{"compound": "Ba2GeSe4", "space_group": "P21/m", "system": "neutral Ba vacancy, Ba-rich", "method": "ML-r2SCAN+rVV10", "defect formation enthalpy ΔHf [eV]": 7.04}
{"compound": "YIrZn₂", "space_group": "Cmcm, No. 63", "system": "neutral Y vacancy, at the Y-rich extreme", "method": "ML-r²SCAN", "defect formation enthalpy ΔHf [eV]": 3.61}
{"compound": "calcium molybdenum oxide", "space_group": "I4₁/a, No. 88", "system": "neutral Mo vacancy, at the Mo-rich extreme", "method": "ML-r²SCAN", "defect formation enthalpy ΔHf [eV]": 12.77}
{"compound": "Ba₃CaIrO₆", "space_group": "R-3c, No. 167", "system": "neutral O vacancy, at the O-rich extreme", "method": "ML-r²SCAN", "defect formation enthalpy ΔHf [eV]": 4.20}
{"compound": "Al₂TeS₄", "space_group": "I4/m, No. 87", "system": "neutral S vacancy, at the S-rich extreme", "method": "ML-r²SCAN", "defect formation enthalpy ΔHf [eV]": 2.74}
{"compound": "Sr₄Bi₂O", "space_group": "I4mm, No. 107", "system": "neutral O vacancy, at the O-rich extreme", "method": "ML-r²SCAN", "defect formation enthalpy ΔHf [eV]": 6.48}
{"compound": "Zr₃BiC", "space_group": "Cmcm, No. 63", "system": "neutral C vacancy, at the C-rich extreme", "method": "ML-r²SCAN", "defect formation enthalpy ΔHf [eV]": 2.81}
{"compound": "CuGeIrS₄", "space_group": "Imma, No. 74", "system": "neutral S vacancy, at the S-rich extreme", "method": "ML-r²SCAN", "defect formation enthalpy ΔHf [eV]": 2.58}
{"compound": "CaZrTaIr₂", "space_group": "Pmc2₁, No. 26", "system": "neutral Zr vacancy, at the Zr-rich extreme", "method": "ML-r²SCAN", "defect formation enthalpy ΔHf [eV]": 3.46}
{"compound": "Mg₃AlSe₄", "space_group": "Cm, No. 8", "system": "neutral Mg vacancy, at the Mg-rich extreme", "method": "ML-r²SCAN", "defect formation enthalpy ΔHf [eV]": 1.84}
{"compound": "magnesium metagermanate", "space_group": "R-3, No. 148", "system": "neutral O vacancy, at the O-rich extreme", "method": "ML-r2SCAN+U", "defect formation enthalpy ΔHf [eV]": 5.45}
{"compound": "ordered Sr₀.₅Ca₀.₅Au", "space_group": "Pmma, No. 51", "system": "neutral Sr vacancy, at the Sr-rich extreme", "method": "ML-r²SCAN", "defect formation enthalpy ΔHf [eV]": 2.30}
{"compound": "Li₃TaS₄", "space_group": "P-43m, No. 215", "system": "neutral Li vacancy, at the Li-rich extreme", "method": "ML-r²SCAN", "defect formation enthalpy ΔHf [eV]": 3.79}
{"compound": "ZrCo₂", "space_group": "Fd-3m, No. 227", "system": "neutral Zr vacancy, at the Zr-rich extreme", "method": "ML-r²SCAN", "defect formation enthalpy ΔHf [eV]": 2.24}
{"compound": "Cr₂Bi₂MoO₁₂", "space_group": "P4mm, No. 99", "system": "neutral O vacancy, at the O-rich extreme", "method": "ML-r²SCAN", "defect formation enthalpy ΔHf [eV]": 1.51}
{"compound": "CdSnGe₃O₉", "space_group": "P-1, No. 2", "system": "neutral O vacancy, at the O-rich extreme", "method": "ML-r²SCAN", "defect formation enthalpy ΔHf [eV]": 4.13}
{"compound": "weberite-type Nd₃NbO₇", "space_group": "Cmcm, No. 63", "system": "neutral O vacancy, at the O-rich extreme", "method": "ML-r²SCAN", "defect formation enthalpy ΔHf [eV]": 5.92}
{"compound": "CaCu4Al8", "space_group": "I4/mmm", "system": "neutral Al vacancy, Al-rich", "method": "ML-r²SCAN", "defect formation enthalpy ΔHf [eV]": 0.90}
{"compound": "CaSiGeO₅", "space_group": "P-1, No. 2", "system": "neutral O vacancy, at the O-rich extreme", "method": "ML-r²SCAN", "defect formation enthalpy ΔHf [eV]": 4.58}
{"compound": "Sr₂MgBi₂", "space_group": "Cmc2₁, No. 36", "system": "neutral Sr vacancy, at the Sr-rich extreme", "method": "ML-r2SCAN+rVV10", "defect formation enthalpy ΔHf [eV]": 3.41}
{"compound": "Ga5B2Ru3", "space_group": "R-3m", "system": "neutral Ga vacancy, Ga-rich", "method": "ML-r²SCAN", "defect formation enthalpy ΔHf [eV]": 0.83}
{"compound": "PdThSe₂", "space_group": "P2₁/c, No. 14", "system": "neutral Se vacancy, at the Se-rich extreme", "method": "ML-r2SCAN+rVV10", "defect formation enthalpy ΔHf [eV]": 2.98}
{"compound": "La3GaN", "space_group": "Imma", "system": "neutral Ga vacancy, Ga-rich", "method": "ML-r²SCAN", "defect formation enthalpy ΔHf [eV]": 2.87}
{"compound": "YMnW₂O₈", "space_group": "P-1, No. 2", "system": "neutral O vacancy, at the O-rich extreme", "method": "ML-r²SCAN", "defect formation enthalpy ΔHf [eV]": 5.03}
{"compound": "SrCdInBi₂", "space_group": "R-3m, No. 166", "system": "neutral Cd vacancy, at the Cd-rich extreme", "method": "ML-r²SCAN", "defect formation enthalpy ΔHf [eV]": 0.52}
{"compound": "MgIn₂Ga", "space_group": "P4/mmm, No. 123", "system": "neutral In vacancy, at the In-rich extreme", "method": "ML-r²SCAN", "defect formation enthalpy ΔHf [eV]": 0.25}
{"compound": "BaAl2SiO6", "space_group": "R32", "system": "neutral Al vacancy, Al-rich", "method": "ML-r2SCAN+rVV10", "defect formation enthalpy ΔHf [eV]": 12.63}
{"compound": "TiSnO₄", "space_group": "Cmmm, No. 65", "system": "neutral O vacancy, at the O-rich extreme", "method": "ML-r²SCAN", "defect formation enthalpy ΔHf [eV]": 4.24}
{"compound": "α-potassium fluotantalate", "system": "neutral Ta vacancy, at the Ta-rich extreme", "method": "ML-r²SCAN", "defect formation enthalpy ΔHf [eV]": 16.49}
{"compound": "LiBa₃Ru₂O₉", "space_group": "Cmcm, No. 63", "system": "neutral O vacancy, at the O-rich extreme", "method": "ML-r²SCAN", "defect formation enthalpy ΔHf [eV]": 1.51}
{"compound": "MgBe2Si11C39", "space_group": "P-3m1", "system": "neutral Mg vacancy, Mg-rich", "method": "ML-r²SCAN", "defect formation enthalpy ΔHf [eV]": 2.28}
{"compound": "MnPd₂", "space_group": "I4₁/amd, No. 141", "system": "neutral Mn vacancy, at the Mn-rich extreme", "method": "ML-r²SCAN", "defect formation enthalpy ΔHf [eV]": 2.38}